Machine-learning estimates, not calculations

surrogate r2SCAN+rVV10 gives ScPt (111) grown on Hf3Ge2 (111) a W_sep of 3.5 J/m2.
surrogate r2SCAN+rVV10 predicts that P63/mmc Cd(10-11) on P4/mmm PdHg(111) has a W_sep of 2.4 J/m2.
surrogate r2SCAN+rVV10 gives Pnma Pt3Ge2(001) on R-3m Sb2Te3(0001) (remark: this method failed a lab check: work of separation) a W_sep of 0.5 J/m2.
surrogate r2SCAN+rVV10 predicts that V3Sb (100) grown on TiSi2 (010) (Cmcm) has a W_sep of 4.2 J/m2.
surrogate r2SCAN+rVV10 predicts that LiF (100) grown on InGaSb2 (001) [zincblende (100)] has a W_sep of 0.3 J/m2.
surrogate r2SCAN+rVV10 predicts that ZrMo2 (110) grown on PdCu3 (110) has a W_sep of 4.5 J/m2.
surrogate r2SCAN+rVV10 predicts that CuAl2 (101) grown on Au (100) has a W_sep of 2.9 J/m2.
surrogate r2SCAN+rVV10 predicts that Th3P4 (110) grown on MgSc2S4 (110) has a W_sep of 1.4 J/m2.
surrogate r2SCAN+rVV10 gives SiTe2 (0001) grown on Ba2ZnO3 (001) (remark: this method failed a lab check: work of separation) a W_sep of 0.4 J/m2.
surrogate r2SCAN+rVV10 predicts that Zr5Te4 (110) grown on YGe (010) has a W_sep of 1.1 J/m2.
surrogate r2SCAN+rVV10 gives Cu3TaTe4 (110) grown on AgLaOS (102) a W_sep of 0.7 J/m2.
surrogate r2SCAN+rVV10 predicts that Ru (0001) grown on BaCu2Se2 (101) (remark: this method failed a lab check: work of separation) has a W_sep of 2.4 J/m2.